Surrogate-model predictions

- 2H-WS2 [P63/mmc], Cl on S's site next to In on W's site: ML-HSE06 binding energy for Fermi energy at the valence band edge (> 0 is attractive) 0.98 eV
- MgO [Fm3̄m, No. 225], Se_O–V_Mg pair: ML-HSE06 binding energy for Se_O[0] + V_Mg[2-] -> (Se_O–V_Mg)[2-] (> 0 is attractive) 1 eV
- HfZrO4 [Pc], Ta on Hf's site next to interstitial Fe, an ordered alloy: ML-HSE06 binding energy for neutral pair from neutral constituents (> 0 is attractive) 0.41 eV
- m-ZrO₂, complex of a F interstitial and a vanadium interstitial: surrogate HSE06 binding energy for Fermi energy at the conduction band edge (> 0 is attractive) 0.1 eV
- anatase TiO₂ [I4₁/amd, No. 141], Al_Ti–Crᵢ pair: estimated HSE06 binding energy for Al_Ti[-] + Crᵢ[4+] -> (Al_Ti–Crᵢ)[3+] (> 0 is attractive) 0.97 eV
- cuprite (Cu₂O), Mg_Cu–Nb_Cu pair: estimated HSE06 binding energy for neutral pair from neutral constituents (> 0 is attractive) 0.24 eV
- tetragonal SrTiO₃ [I4/mcm, No. 140], Nb_Sr–Y_Sr pair: ML-estimated HSE06 binding energy for Nb_Sr[+] + Y_Sr[+] -> (Nb_Sr–Y_Sr)[2+] (> 0 is attractive) -0.09 eV
- diamond cubic Si [Fd-3m], Cl on Si's site next to interstitial H: surrogate HSE06 binding energy for Fermi energy at mid-gap (> 0 is attractive) 1.94 eV
- wurtzite GaN [P63mc], Ag on Ga's site next to a vacancy of N: ML-HSE06 binding energy for Fermi energy at the conduction band edge (> 0 is attractive) 2.31 eV
- rutile GeO2 [P42/mnm], Mg on Ge's site next to N on O's site: ML-predicted HSE06 binding energy for Mg_Ge[0] + N_O[4+] -> (Mg_Ge–N_O)[4+] (> 0 is attractive) 3.59 eV
- 4H-SiC [P6₃mc, No. 186], C_Si–Kᵢ pair: ML-predicted HSE06 binding energy for C_Si[0] + Kᵢ[+] -> (C_Si–Kᵢ)[+] (> 0 is attractive) 0.42 eV
- hexagonal La2O3 [P-3m1], Sr on La's site next to Ti on La's site: ML-predicted HSE06 binding energy for Sr_La[0] + Ti_La[+] -> (Sr_La–Ti_La)[+] (> 0 is attractive) 0.43 eV
- wurtzite ZnO, C_Zn–Znᵢ pair: ML-estimated HSE06 binding energy for neutral pair from neutral constituents (> 0 is attractive) 2.38 eV
- zinc-blende Si₀.₅Ge₀.₅, Al_Ge–V_Ge pair, ordered mixed crystal: ML-estimated HSE06 binding energy for neutral pair from neutral constituents (> 0 is attractive) 0.66 eV
- ZB GaAs, Be_Ga–Clᵢ pair: surrogate HSE06 binding energy for Be_Ga[-] + Clᵢ[0] -> (Be_Ga–Clᵢ)[-] (> 0 is attractive) 0.45 eV
- monoclinic HfO2 [P21/c], Ti on Hf's site next to interstitial H: surrogate HSE06 binding energy for Ti_Hf[2-] + Hᵢ[-] -> (Ti_Hf–Hᵢ)[3-] (> 0 is attractive) -0.36 eV
- wurtzite AlN [P6₃mc, No. 186], Ga_Al–Sn_Al pair: ML-predicted HSE06 binding energy for Ga_Al[0] + Sn_Al[+] -> (Ga_Al–Sn_Al)[+] (> 0 is attractive) 0 eV
- zinc-blende InP, Cd_In–Cl_P pair: ML-estimated HSE06 binding energy for neutral pair from neutral constituents (> 0 is attractive) 1.93 eV
- quartz (SiO₂) [P3₂21, No. 154], complex of substitutional Nb on the Si site and a vanadium interstitial: estimated HSE06 binding energy for Nb_Si[-] + vanadiumᵢ[0] -> (Nb_Si–vanadiumᵢ)[-] (> 0 is attractive) 1.39 eV
- Si2N2O [Cmc21], Re on Si's site next to interstitial K: ML-predicted HSE06 binding energy for Re_Si[-] + Kᵢ[-] -> (Re_Si–Kᵢ)[2-] (> 0 is attractive) 1.56 eV
- beta-Si₃N₄, B_Si–La_Si pair: ML-predicted HSE06 binding energy for B_Si[0] + La_Si[+] -> (B_Si–La_Si)[+] (> 0 is attractive) 1.51 eV
- cubic Sc2O3 [Ia-3], F on O's site next to interstitial vanadium (V, which isn't a vacancy): estimated HSE06 binding energy for neutral pair from neutral constituents (> 0 is attractive) 0.81 eV
- bixbyite In2O3 [Ia-3], vacancy of In next to a vacancy of In: estimated HSE06 binding energy for V_In[-] + V_In[0] -> (V_In–V_In)[-] (> 0 is attractive) 1.48 eV
- molybdenite (MoS₂) [P6₃/mmc, No. 194], C_Mo–O_S pair: ML-HSE06 binding energy for C_Mo[2-] + O_S[0] -> (C_Mo–O_S)[2-] (> 0 is attractive) 0.22 eV
- HfSiO₄ [I4₁/amd, No. 141], Ga_Si–V_O pair: ML-HSE06 binding energy for Ga_Si[0] + V_O[2+] -> (Ga_Si–V_O)[2+] (> 0 is attractive) 1.29 eV
- InGaZnO4 [P2/m], Sn on In's site next to Te on O's site, an ordered alloy: estimated HSE06 binding energy for Sn_In[+] + Te_O[2+] -> (Sn_In–Te_O)[3+] (> 0 is attractive) -0.8 eV
- β-Ga₂O₃ [C2/m, No. 12], Ag_Ga–Zn_Ga pair: ML-HSE06 binding energy for Ag_Ga[0] + Zn_Ga[+] -> (Ag_Ga–Zn_Ga)[+] (> 0 is attractive) 0.61 eV
- BN [F-43m], Nb on B's site next to Si on B's site: ML-estimated HSE06 binding energy for Fermi energy at mid-gap (> 0 is attractive) -0.48 eV
- alpha-Al₂O₃, Li_Al–Oᵢ pair: ML-HSE06 binding energy for Fermi energy at the conduction band edge (> 0 is attractive) -0.89 eV
- zinc-blende CdTe [F-43m], Zr on Cd's site next to interstitial Cr: surrogate HSE06 binding energy for Zr_Cd[2+] + Crᵢ[+] -> (Zr_Cd–Crᵢ)[3+] (> 0 is attractive) -0.44 eV
- rhombohedral LaAlO3 [R-3c], Fe on Al's site next to Na on La's site: ML-estimated HSE06 binding energy for Fe_Al[-] + Na_La[2-] -> (Fe_Al–Na_La)[3-] (> 0 is attractive) -0.24 eV
- fluorite CaF₂, As_F–V_Ca pair: ML-predicted HSE06 binding energy for As_F[0] + V_Ca[2-] -> (As_F–V_Ca)[2-] (> 0 is attractive) 1.36 eV